Estimates for ideal, clean interfaces

Calculations on Pm-3m TmAu(100) on R-3m Ca2PI(10-14) with ML-predicted r2SCAN+rVV10 (remark: this method failed a lab check: work of separation) yield a work of separation of 1.2 J/m². Calculations on P6/mmm YCo5(10-10) on Cmcm Hf3AlN(001) with ML-predicted r2SCAN+rVV10 yield a work of separation of 4.4 J/m². With ML-predicted r2SCAN+rVV10, we obtain for fcc Au(111) on a cubic Ba3SnO(100) substrate a work of separation of 2 J/m². Calculations on Fd-3m Ca2Ta2O7(110) on P21/m HfS3(001) with ML-predicted r2SCAN+rVV10 yield a work of separation of 0.3 J/m². Calculations on I4/mmm Bi2O2Te(101) on I41/amd ZrSiO4(100) with ML-predicted r2SCAN+rVV10 yield a work of separation of 0.5 J/m². With ML-predicted r2SCAN+rVV10, we obtain for bcc Mo(110) on a cubic VH2(111) substrate a work of separation of 4.3 J/m². With ML-predicted r2SCAN+rVV10, we obtain for tetragonal MoO2(100) on a cubic ZrRh3(111) substrate a work of separation of 2.8 J/m². With ML-predicted r2SCAN+rVV10, we obtain for monoclinic Pt6Si5(001) on a 1T'-MoTe2(001) substrate a work of separation of 1.3 J/m². With ML-predicted r2SCAN+rVV10, we obtain for CsCl-type SmRh(110) on a cubic YbHg(110) substrate a work of separation of 2.3 J/m². With ML-predicted r2SCAN+rVV10, we obtain for hexagonal Zr5Si3(10-10) on a rhombohedral B13C2(01-12) substrate a work of separation of 4.6 J/m². With ML-predicted r2SCAN+rVV10, we obtain for L10 MnPt(101) on a tetragonal YSi2(103) substrate a work of separation of 2.8 J/m². With ML-predicted r2SCAN+rVV10, we obtain for fcc Au(111) on a cubic CoSi(110) substrate a work of separation of 2.4 J/m². With ML-predicted r2SCAN+rVV10, we obtain for P-6m2 LiPd(10-11) on R-3m MgCN2(11-20) (remark: this method failed a lab check: work of separation) a work of separation of 0.9 J/m². With ML-predicted r2SCAN+rVV10, we obtain for tetragonal Sn(110) on a hexagonal Zr3Al3C5(0001) substrate a work of separation of 1.8 J/m². Calculations on monoclinic TaS3(10-1) on a tetragonal Co2B(101) substrate with ML-predicted r2SCAN+rVV10 yield a work of separation of 1.5 J/m². Calculations on P63/mmc TiSe(10-10) on P-3m1 Ac2O3(0001) with ML-predicted r2SCAN+rVV10 (remark: this method failed a lab check: work of separation) yield a work of separation of 1 J/m².